FeIr2Ta2 (No. 127)
functional: ML-r2SCAN meta-GGA
energy width of the spin-wave spectrum: 152 meV